Estimates for ideal, clean interfaces

We ran surrogate r2SCAN+rVV10 on Pm-3m LiTl(100) deposited on Pmmn Cu3Ge(100) and found that its work of separation per unit area is 1.6 J m-2.
We ran surrogate r2SCAN+rVV10 on Pm-3m Ni3Si(110) on Pm-3m FeNi3(100) and found that its work of separation per unit area is 5.1 J m-2.
When Cmmm Nb5B6(010) deposited on P63mc BeO(11-20) is calculated with surrogate r2SCAN+rVV10 (remark: this method failed a lab check: work of separation), the work of separation per unit area is 2.1 J m-2.
When P21/m Pt6Si5(001) deposited on P42/ncm AuI(001) is calculated with surrogate r2SCAN+rVV10 (remark: this method failed a lab check: work of separation), the work of separation per unit area is 0.6 J m-2.
When CuZn(110) on top of Hf-terminated HfB2(0001) (aluminium diboride structure) is calculated with surrogate r2SCAN+rVV10 (remark: this method has passed no lab check, and failed one on pairs that react), the interface separation energy is 3.8 J m-2.
We ran surrogate r2SCAN+rVV10 on Pm-3m HfRu(100) on Pn-3m SiC2N4(100) (remark: this method failed a lab check: work of separation) and found that its work of separation per unit area is 2.6 J m-2.
We ran surrogate r2SCAN+rVV10 on Pnma Cr3C2(001) deposited on R-3m B13C2(01-12) and found that its work of separation per unit area is 5.5 J m-2.
When P4/mmm FePd(101) deposited on P63/mmc BaNiO3(10-10) is calculated with surrogate r2SCAN+rVV10 (remark: this method failed a lab check: work of separation), the work of separation per unit area is 1.3 J m-2.
When Fm-3m BaF2(111) deposited on Fm-3m GeTe(111) is calculated with surrogate r2SCAN+rVV10, the work of separation per unit area is 0.3 J m-2.
We ran surrogate r2SCAN+rVV10 on P63mc PbI2(0001) on P-4m2 AlInAs2(100) [zincblende (110)] and found that its work of separation per unit area is 0.2 J m-2.
We ran surrogate r2SCAN+rVV10 on R3m Sb2TeSe2(0001) deposited on Fddd RuAl2(001) and found that its work of separation per unit area is 1 J m-2.
When Pb(001) on Pd-ended PdCoO2(0001) (delafossite structure) is calculated with surrogate r2SCAN+rVV10 (remark: this method has passed no lab check, and failed one on pairs that react), the interface separation energy is 3.1 J m-2.
When P21 Te2O5(001) deposited on C2/c Ta2O5(100) is calculated with surrogate r2SCAN+rVV10, the work of separation per unit area is 1.2 J m-2.
We ran surrogate r2SCAN+rVV10 on Pm-3m YZn(100) deposited on P21/m HfSe3(101) (remark: this method failed a lab check: work of separation) and found that its work of separation per unit area is 3.5 J m-2.
We ran surrogate r2SCAN+rVV10 on R-3m Sb(0001) deposited on F-43m ZnTe(111)B (remark: this method failed a lab check: work of separation) and found that its work of separation per unit area is 0.4 J m-2.
When P4/mmm TiAl(110) deposited on Pm-3m NbIr3(100) is calculated with surrogate r2SCAN+rVV10, the work of separation per unit area is 6.6 J m-2.
When Pm-3m YbHg(110) deposited on P63/mcm Ti5Si3(10-10) is calculated with surrogate r2SCAN+rVV10, the work of separation per unit area is 2.6 J m-2.
When I41md NbAs(001) deposited on P6/mmm YCo5(0001) is calculated with surrogate r2SCAN+rVV10, the work of separation per unit area is 4 J m-2.
When Pbca ZnAs(010) deposited on Pmc21 AlGaN2(100) [wurtzite (11-20)] is calculated with surrogate r2SCAN+rVV10, the work of separation per unit area is 1.2 J m-2.
When Pm-3m RuAl(111) deposited on Fm-3m LiI(100) is calculated with surrogate r2SCAN+rVV10 (remark: this method failed a lab check: work of separation), the work of separation per unit area is 1.1 J m-2.
We ran surrogate r2SCAN+rVV10 on Ir(111) on top of VN(110) (rock salt structure) (remark: this method has passed no lab check, and failed one on pairs that react) and found that its interface separation energy is 3.6 J m-2.
When R-3c AlF3(0001) on P21 Te2O5(100) is calculated with surrogate r2SCAN+rVV10, the work of separation per unit area is 1.5 J m-2.
We ran surrogate r2SCAN+rVV10 on Cmcm LaRh(001) on P63/mmc Tl(10-11) and found that its work of separation per unit area is 1.6 J m-2.
We ran surrogate r2SCAN+rVV10 on P-421c Pd4S(110) deposited on P42/mnm TaO2(100) and found that its work of separation per unit area is 1.6 J m-2.
When F-43m TiNiSn(110) deposited on P42/mnm MnF2(100) is calculated with surrogate r2SCAN+rVV10, the work of separation per unit area is 1.5 J m-2.
When Os(0001) on top of TaSi2(11−21) (C40 structure) is calculated with surrogate r2SCAN+rVV10 (remark: this method has passed no lab check, and failed one on pairs that react), the interface separation energy is 5.1 J m-2.
When P-62m TaN(10-10) deposited on Pm-3m YPd3(111) is calculated with surrogate r2SCAN+rVV10, the work of separation per unit area is 4.1 J m-2.
When Ni(111) on top of ZrO2-terminated BaZrO3(001) (cubic perovskite structure) is calculated with surrogate r2SCAN+rVV10 (remark: this method failed a lab check: a work of adhesion's change between two substrates), the interface separation energy is 1.5 J m-2.
We ran surrogate r2SCAN+rVV10 on P42/nmc Nb4O5(100) deposited on Fm-3m Yb(110) and found that its work of separation per unit area is 2.4 J m-2.
We ran surrogate r2SCAN+rVV10 on Pm-3m YbIn(110) deposited on R-3c NdAlO3(0001) (remark: this method failed a lab check: work of separation) and found that its work of separation per unit area is 1.5 J m-2.
We ran surrogate r2SCAN+rVV10 on P2/c Lu2WO6(001) deposited on P2/c InTaO4(110) and found that its work of separation per unit area is 2.7 J m-2.
When P63/mmc Tl(10-10) deposited on Fm-3m Fe3Al(100) is calculated with surrogate r2SCAN+rVV10, the work of separation per unit area is 2 J m-2.